Surrogate-model predictions

Compound  Space group  System  Theory  Remark  Result
diamond cubic Si  -  nearest-neighbor H(i)–Cu(i) pair  estimated HSE06  shallow levels aren't counted  (+2/0) transition level above the valence band 0.04 eV
2H-WS2  P6_3/mmc  nearest-neighbor O(S)–K(W) pair  ML-estimated HSE06  -  binding energy of the complex for K(W)^{-1} + O(S)^{0} ⇌ (K(W)-O(S))^{-1} (energy cost of separating the pair) 1.38 eV
α-quartz SiO2  -  nearest-neighbor O(i)–Li(i) pair  surrogate HSE06  -  binding energy of the complex for neutral defects (energy cost of separating the pair) 4.97 eV
2H-WSe2  -  nearest-neighbor Zr(W)–P(Se) pair  ML-estimated HSE06  shallow levels aren't counted  (-2/-3) triple acceptor level above the valence band 1.24 eV
ZnSe  F-43m  S migration by the vacancy mechanism, zinc-blende, on Se's site, paired with a vacancy of Se, charge -2  ML-HSE06  -  migration barrier 2.51 eV
TiO2  I41/amd  Be migration by the vacancy mechanism, anatase, on Ti's site, paired with a vacancy of Ti, charge -6  surrogate HSE06  -  migration barrier 1.95 eV
theta-Al2O3  C2/m  nearest-neighbor Zn(Al)–Li(Al) pair  estimated HSE06  -  binding energy of the complex for neutral defects (energy cost of separating the pair) 0.52 eV
In2O3  Ia-3  Re migration by the vacancy mechanism, bixbyite, on In's site, paired with a vacancy of In, charge +1  estimated HSE06  -  migration barrier 3.13 eV
sphalerite ZnTe  -  nearest-neighbor Be(i)–Se(Te) pair  estimated HSE06  -  binding energy of the complex for E_F at the VBM (energy cost of separating the pair) 0.15 eV
zinc-blende GaAs  -  nearest-neighbor Mo(Ga)–Li(Ga) pair  ML-estimated HSE06  shallow levels aren't counted  (-1/-2) double acceptor level above the valence band 1.29 eV
2H-MoS2  P6_3/mmc  nearest-neighbor O(i)–W(Mo) pair  ML-predicted HSE06  -  binding energy of the complex for neutral defects (energy cost of separating the pair) -0.04 eV
wurtzite ZnO  -  nearest-neighbor Cr(i)–C(O) pair  ML-estimated HSE06  shallow levels aren't counted  (+2/+1) double donor level below the conduction band 1.02 eV
monoclinic HfO2  P21/c  As on Hf's site next to Y on Hf's site  surrogate HSE06  -  binding energy of the complex for neutral defects (energy cost of separating the pair) 3.54 eV
wurtzite GaN  -  interstitial Cr diffusion, charge state 0  ML-estimated r²SCAN  -  migration barrier 1.24 eV
cubic GaP  -  nearest-neighbor Na(Ga)–Cd(Ga) pair  surrogate HSE06  -  binding energy of the complex for Cd(Ga)^{-1} + Na(Ga)^{0} + h⁺ ⇌ (Cd(Ga)-Na(Ga))^{0} (energy cost of separating the pair) 0.44 eV
4H-SiC  -  nearest-neighbor S(C)–Cr(C) pair  ML-estimated HSE06  -  binding energy of the complex for Cr(C)^{0} + S(C)^{+1} ⇌ (Cr(C)-S(C))^{+1} (energy cost of separating the pair) 0.74 eV